Estimates from a network trained on simulations for possibly hypothetical materials (not simulated directly).

ML-r2SCAN+rVV10 run on K2OSSeV in C2/c, #15 (remark: without LO-TO splitting) finished: highest phonon wavenumber at q = 0 (without LO–TO splitting) = 850 cm⁻¹
ML-DFT (r2SCAN) run on pentatungsten trisilicide on diamond(001) finished: interfacial energy per unit area (γ_int) = 4.13 J/m^2